Estimated by a model fitted to DFT

We ran ML-HSE06 on a beryllium atom occupying a hafnium site next to a carbon interstitial in monoclinic HfO2 and found that its binding energy (attraction positive) for Be_Hf(-2) + C_i(+1) → Be_Hf–C_i(-1) is 2.69 eV. We ran surrogate HSE06 on an interstitial Na atom adjacent to O occupying one N site in wurtzite GaN and found that its pair binding energy (O_N(+1) + Na_i(+1) + 2 e⁻ → O_N–Na_i(0)) is -0.22 eV.